Machine-learning estimates, not calculations

At the ML-estimated r2SCAN+rVV10 level, Ni (001)/B-ended ReB2 (0001) (remark: this method has passed no lab check, and failed one on pairs that react) shows a work of interfacial separation per unit area of 4.51 J m-2.
According to ML-estimated r2SCAN+rVV10, tetragonal Zr3Te (101)/cubic YH2 (111) has an interface separation energy of 1.45 J m-2.
According to ML-estimated r2SCAN+rVV10, P4/mmm CuAu(110) on P42/mnm RuO2(110) has an interface separation energy of 1.59 J m-2.
According to ML-estimated r2SCAN+rVV10, Fm-3m TiN(100) on P63/mmc Re(0001) has an interface separation energy of 2.82 J m-2.